Estimated by a model fitted to DFT

ML-predicted DFT (r2SCAN) run on bixbyite Sc2O3, migration of the zirconium interstitial, net charge +4 finished: migration barrier = 2.22 eV
ML-predicted hybrid DFT (HSE06) run on monoclinic HfO2, migration of the nitrogen interstitial, singly negative finished: migration barrier = 2.1 eV
ML-hybrid DFT (HSE06) run on bixbyite In2O3, migration of the germanium interstitial, net charge +4 finished: migration barrier = 1.34 eV
ML-predicted DFT (r2SCAN) run on zinc-blende GaAs, migration of the hafnium interstitial, singly positive finished: migration barrier = 2.01 eV
ML-hybrid DFT (HSE06) run on 3C-SiC, V_C-mediated Ca_C diffusion, doubly positive finished: migration barrier = 5.33 eV
ML-hybrid DFT (HSE06) run on rhombohedral TaLiO3, migration of the cobalt interstitial, triply positive finished: migration barrier = 2.38 eV
ML-estimated hybrid DFT (HSE06) run on zinc-blende ZnTe, migration of the ruthenium interstitial, net charge +4 finished: migration barrier = 1.4 eV
estimated DFT (r2SCAN) run on bulk 2H-WSe2, migration of the silicon interstitial, doubly positive finished: migration barrier = 1.26 eV
estimated DFT (r2SCAN) run on wurtzite BeO, V_O-mediated I_O diffusion, triply positive finished: migration barrier = 3.8 eV
ML-estimated DFT (r2SCAN) run on wurtzite ZnO, V_Zn-mediated Fe_Zn diffusion, triply negative finished: migration barrier = 0.98 eV
surrogate DFT (r2SCAN) run on fcc Ag, V_Ag-mediated Sr_Ag diffusion finished: migration barrier = 1 eV
estimated DFT (r2SCAN) run on orthorhombic YF3, migration of the tin interstitial, doubly positive finished: migration barrier = 1.37 eV
surrogate DFT (r2SCAN) run on α-quartz SiO2, migration of the nitrogen interstitial, singly positive finished: migration barrier = 1.35 eV
ML-hybrid DFT (HSE06) run on wurtzite AlN, V_Al-mediated Re_Al diffusion, singly positive finished: migration barrier = 3.28 eV
estimated DFT (r2SCAN) run on SnO2 [P42/mnm], Br migration by the interstitial mechanism, rutile, charge +1 finished: migration barrier = 0.49 eV
surrogate DFT (r2SCAN) run on zinc-blende GaP, migration of the ruthenium interstitial, doubly positive finished: migration barrier = 1.36 eV
ML-DFT (r2SCAN) run on ordered zinc-blende In0.5Ga0.5As, migration of the hafnium interstitial, singly positive finished: migration barrier = 1.19 eV
ML-estimated DFT (r2SCAN) run on ZnS [F-43m], Mo migration by the interstitial mechanism, zinc-blende, charge +2 finished: migration barrier = 1.02 eV
ML-estimated DFT (r2SCAN) run on wurtzite GaN, V_N-mediated Se_N diffusion, doubly positive finished: migration barrier = 4.26 eV
ML-predicted hybrid DFT (HSE06) run on hexagonal La2O3, migration of the tantalum interstitial, doubly positive finished: migration barrier = 1.77 eV
ML-DFT (r2SCAN) run on corundum Al2O3, migration of the bismuth interstitial, singly positive finished: migration barrier = 1.82 eV
estimated DFT (r2SCAN) run on zinc-blende GaSb, V_Ga-mediated Ti_Ga diffusion, net charge -4 finished: migration barrier = 1.97 eV
surrogate hybrid DFT (HSE06) run on rutile TiO2, V_Ti-mediated Zn_Ti diffusion, net charge -4 finished: migration barrier = 1.77 eV
ML-predicted hybrid DFT (HSE06) run on Ge [Fd-3m], vanadium migration by the vacancy mechanism, diamond-cubic, on Ge's site, paired with a vacancy of Ge, charge +2 finished: migration barrier = 1.5 eV
ML-DFT (r2SCAN) run on fluorite-type CoSi2, V_Si-mediated Au_Si diffusion finished: migration barrier = 1.75 eV
estimated DFT (r2SCAN) run on WC-type TaN, V_N-mediated B_N diffusion finished: migration barrier = 4.52 eV
ML-estimated hybrid DFT (HSE06) run on AlAs [F-43m], S migration by the interstitial mechanism, zinc-blende, charge -2 finished: migration barrier = 1.39 eV
ML-predicted hybrid DFT (HSE06) run on rock-salt MgO, migration of the chlorine interstitial, singly positive finished: migration barrier = 1.76 eV
ML-predicted DFT (r2SCAN) run on zinc-blende CdTe, migration of the chromium interstitial, doubly positive finished: migration barrier = 0.66 eV
surrogate DFT (r2SCAN) run on α-quartz GeO2, migration of the nitrogen interstitial, triply negative finished: migration barrier = 1.44 eV
surrogate DFT (r2SCAN) run on ZrSiO4 [I41/amd], Fe migration by the interstitial mechanism, zircon-type, charge +1 finished: migration barrier = 0.44 eV
ML-DFT (r2SCAN) run on NiSi [Pnma], La migration by the vacancy mechanism, orthorhombic, on Ni's site, paired with a vacancy of Ni finished: migration barrier = 2.68 eV